Machine-learning estimates, not calculations

* rutile SnO2, C at an O site next to a Be interstitial: ML-estimated HSE06 binding energy for E_F pinned at mid-gap -1.09 eV
* wurtzite ZnO, Ti atom occupying a Zn site beside S in place of one O atom: estimated HSE06 (remark: shallow levels aren't counted) +2/+1 level, VBM-referenced 2.19 eV
* fluorite CaF2, lanthanum in place of one calcium atom paired with substitutional silicon on the calcium sublattice: ML-HSE06 energy gain upon La_Ca(+1) + Si_Ca(0) → La_Ca–Si_Ca(+1) 0.37 eV
* 4H-SiC, Ag on C's site next to interstitial O: ML-estimated HSE06 (remark: shallow levels aren't counted) +1/0 charge-state transition energy above the VBM 1.08 eV
* silicon, C on Si's site next to Mo on Si's site: ML-predicted HSE06 (remark: shallow levels aren't counted) ε(+1/0) referenced to the valence band edge 0.54 eV
* cuprite Cu2O, diffusing B interstitials with charge +1: estimated r2SCAN activation energy for migration 1.08 eV
* monoclinic Ga2O3, complex of a C_O substitution and a Mo_Ga substitution: ML-estimated HSE06 pair binding energy at total charge 0 0.9 eV
* HfZrO4 in Pc, Te on the O site paired with Y substituting for Hf, an ordered alloy: surrogate HSE06 (remark: shallow levels aren't counted) transition level above valence band (-1/-3) 5.32 eV
* InGaZnO4 in P2/m, Cd on the Ga sublattice paired with the N_O substitutional defect at nearest-neighbour distance, an ordered alloy: ML-estimated HSE06 (remark: shallow levels aren't counted) transition level above valence band (+4/+3) 0.77 eV
* zinc-blende GaP, complex of a Sb atom occupying a Ga site and the P vacancy: ML-HSE06 binding energy for Sb_Ga(+2) + v_P(-1) → Sb_Ga–v_P(+1) 1.99 eV
* alpha-quartz GeO2, C on Ge's site next to P on Ge's site: surrogate HSE06 (remark: shallow levels aren't counted) transition level above valence band (+1/-1) 4.88 eV
* wurtzite AlN, Ni interstitial and Sc at a site normally held by Al side by side: ML-estimated HSE06 (remark: shallow levels aren't counted) position of the 0/-1 level above the VBM 5.3 eV
* 2H-MoS2 in P63/mmc, Na at a site normally held by Mo directly beside one H atom in an interstitial position: ML-predicted HSE06 (remark: shallow levels aren't counted) 0/-1 charge-state transition energy above the VBM 0.31 eV
* zinc-blende BN, Ca on B's site next to interstitial Mn: ML-estimated HSE06 (remark: shallow levels aren't counted) location of ε(+1/0) above the valence band edge 3.27 eV
* GaN, Nb_Ga–V_Ga pair in charge state -1, wurtzite: ML-estimated HSE06 activation energy for migration 2.73 eV
* alpha-quartz SiO2 in P3221, S_O-Sc_Si pair: estimated HSE06 binding energy of the pair in charge state 0 2.05 eV
* zinc-blende CdTe, single Hf atom replacing Cd and one C atom in an interstitial position on neighbouring sites: ML-predicted HSE06 Fermi-level-dependent binding energy at mid-gap 0.4 eV
* ZrO2, S on O moving with a neighbouring V_O with charge -2, monoclinic: surrogate r2SCAN rate-limiting migration barrier 3.06 eV
* Si3N4 in P63/m, interstitial Nb atom carrying total charge +3, β-phase: ML-r2SCAN energy barrier for diffusion (excluding formation) 0.88 eV
* zinc-blende ZnSe, C on Zn's site next to Li on Zn's site: surrogate HSE06 neutral complex dissociation energy 1.62 eV
* cubic GaAs, nearest-neighbor pair of a Zr_Ga substitution and fluorine replacing an arsenic atom: ML-estimated HSE06 pair binding energy (F_As(0) + Zr_Ga(+1) → F_As–Zr_Ga(+1)) 0.82 eV
* zinc-blende SiGe, nearest-neighbor pair of a N interstitial and S on the Ge site, an ordered alloy: ML-estimated HSE06 binding energy for E_F pinned at the valence band's top 0.81 eV
* rutile TiO2, complex of substitutional Nb on the Ti sublattice and Re replacing a Ti atom: estimated HSE06 complex binding energy, Nb_Ti(+1) + Re_Ti(+3) → Nb_Ti–Re_Ti(+4) 0 eV
* hexagonal La2O3, -2 state of the Si interstitial: ML-estimated r2SCAN activation energy for migration 1.02 eV